Machine-learning estimates, not calculations

Calculations on a Ti substitutional on Hf paired with a Cd substitutional on Hf in ferroelectric orthorhombic hafnium oxide with ML-HSE06 yield a complex binding energy for EF at midgap (energy released on pairing) of 0.26 eV. Calculations on a Mn interstitial paired with a Co interstitial in silicon with ML-predicted HSE06 yield a complex binding energy for EF at midgap (energy released on pairing) of 0.08 eV.